Estimates from a network trained on simulations for materials that may not exist (not simulated directly):

ML-r2SCAN and r2SCAN+rVV10 run on Ba3In2P4 (Pnnm) finished: max. polar LO freq. = 317 1/cm